* SrZn2N2 (P-3m1): ML-r2SCAN+rVV10 mean lattice thermal conductivity with one isotope of each element at 300 K by the Boltzmann equation in r2SCAN 9.3 W/(m K)
* YNaRb2F6 (Fm-3m, cubic), vacant F site (VF), in the growth regime where the defect forms most readily: ML-r2SCAN with HSE06 band edges (remark: further charges may be stable) formation energy with Fermi level in mid gap -1.41 eV
* Rb2KLuCl6 (Fm-3m): ML-r2SCAN+rVV10 energy of formation -2.45 eV/atom
* yttrium pyrogermanate (Fd-3m, cubic), substitutional vanadium on the Y site: ML-HSE06 (remark: further charges may be stable) transition level above valence band (0/-1) 3.81 eV
* Sn2CuCoZr2 (I-42d, tetragonal): ML-r2SCAN+rVV10 mean electron mass 0.96 m_e
* HfSiS/SnSe monolayer: ML-r2SCAN+rVV10 unrelaxed work of separation 0.38 J/m²
* Al5KO2N4 (I-4m2, tetragonal): ML-r2SCAN+rVV10 hole mass 1.78 m_e
* zirconium molybdate (C2/m, monoclinic): ML-r2SCANh static permittivity 17.1
* Al4AuPtY2 (Amm2, orthorhombic): ML-r2SCAN energy of formation -0.92 eV/atom
* Al3Ru gate electrode on a-Al2O3: ML-r2SCAN (remark: a learned potential made the glass; this method failed a lab check) effective work function 3.63 eV
* Se39Ge38As23 glass: ML-r2SCAN+D3 (remark: a learned potential made the glass) formation energy -0.05 eV/atom
* AlLa3Sb4 (P2/m, monoclinic): ML-r2SCAN+rVV10 energy of formation -1.10 eV/atom
* Pd2ZnHf3 (P4/mmm, tetragonal): ML-r2SCAN bulk modulus 146 GPa
* ZnMgS (Zn fraction 0.0625)/AlInSb (Al fraction 0.125) grown on InP(001): ML-HSE06 with spin–orbit coupling (remark: this method failed a lab check) electron barrier from the first layer into the second -0.53 eV
* Al5Sc3O12 (Ia-3d, cubic): ML-r2SCAN and r2SCAN+rVV10 static permittivity 14.7
* Mo3N4(010) (Pnnm, orthorhombic): ML-r2SCAN work function 5.11 eV
* WTl6O12 (R-3, rhombohedral), Tl vacancy migration, ion charge: 3, path: the easiest: ML-HSE06 on a learned potential's paths migration barrier 1.39 eV
* GaPd2La (Cmcm, orthorhombic): ML-r2SCAN, quasi-harmonic to first order mean linear thermal expansion at 300 K by r2SCAN 13.5 10⁻⁶/K
* Rb2Cd4TeCl8 (I4/m): ML-HSEsol (remark: without LO-TO splitting) top optical phonon 268 cm-1
* Zn2GeSiN4 (I-4, tetragonal), substitutional Li on the Zn site (LiZn): ML-DD-RSH-CAM (remark: further charges may be stable) transition level above valence band (0/-1) 1.07 eV
* Ba3NiTa2O9 (P-3m1), (01-12) surface: ML-RPBE adsorption energy of OH by RPBE 1.17 eV
* interface between Hf5Ga3 and O-terminated diamond(001): ML-r2SCAN interface energy -5.38 J/m²
* Pm-3m TiRe(100)/Pmna PdP2O6(010) interface: ML-r2SCAN+rVV10 (remark: this method failed a lab check) work of separation 2.42 J/m²
* NbOsK2O6 (P-62m, hexagonal): ML-r2SCAN+rVV10 estimated band gap 0.54 eV